ML estimates for real and hypothetical materials (not first-principles results):

Formula & Space group & Case & Theory & Remark & Result \\
\hline
P in Pd at 600 K & - & - & ML-r²SCAN & - & free energy of segregation to grain boundaries -1.29 eV \\
Cd4SnAs4 & P-43m & - & ML-HSE06+D3 & - & estimated band gap 0.00 eV \\
Fe2Ni2OSe2F2 & I4/mmm & - & ML-r2SCAN and HSE06 & - & static dielectric constant 15.5 \\
amorphous 81SiO2–13.1La2O3–6Al2O3 (mol%) & - & - & ML-r²SCAN & a learned potential made the glass & estimated gap with tail states 4.47 eV \\
AlFe/a-ZrO2 & - & - & ML-r²SCAN & a learned potential made the glass & unrelaxed work of separation 2.22 J/m² \\
olivine-structured BeAl2O4(100)/RuAl(110) interface & - & - & ML-r2SCAN+rVV10 with HSE06 band edges & - & electron barrier 5.03 eV \\
Cu3CaTe3 & P21/m & - & ML-HSE06 & - & estimated band gap 0.00 eV \\
Cu2MgSiSeS3 & Cm & Al on Si's site & ML-r2SCAN with HSE06 band edges & further charges may be stable & transition level above valence band (+1/0) 0.01 eV \\